1. Lu3Al/HfSiO4 interface: ML-r²SCAN (remark: a learned potential made the glass; this method failed a lab check) effective work function 3.71 eV
2. orthorhombic magnesium rhodium phosphide (MgRh4P2) [Pnnm, no. 58]: ML-r²SCAN bulk modulus 191 GPa
3. ReSi on top of InAlAs2(001): ML-r²SCAN with HSE06 band edges (remark: this method failed a lab check) electron barrier 0.61 eV
4. GaTlNb2O8 [P-1]: ML-r²SCAN hole mass 3.7 m_e
5. monoclinic cobalt platinum sulfide (CoPtS4) [P2/m, no. 10]: ML-r²SCAN+rVV10 formation energy -0.40 eV per atom
6. SrF2(110) [Fm-3m]/AlGaN2(100) [Pmc21] [wurtzite (11-20)] junction: ML-r²SCAN+rVV10 (remark: this method failed a lab check) work of separation 1.17 J/m²
7. orthorhombic rhodium oxide (Rh2O3) [Pbcn, no. 60], V_O: ML-r²SCAN with HSE06 band edges (remark: further charges may be stable) transition level above valence band (+1/0) 0.80 eV
8. amorphous Mg43As38Al12La7 oxide: an ML model of a learned potential density 3.73 g/cm³